Approximate values from a learned model for materials that may not exist.

Sc2PtCo3 (P-6m2, #187); ML-DFT-r2SCAN; rms Fermi velocity 2.98 ×10⁵ m/s